Estimated by a model fitted to DFT

crystal, method, W_sep [J m-2]
Fd-3m Si(110) on F-43m GaAs(100), ML-predicted r2SCAN+rVV10, 2.21
tetragonal NbRu (111)/hexagonal ZrB₂ (101̄1) junction, ML-predicted r2SCAN+rVV10, 4.09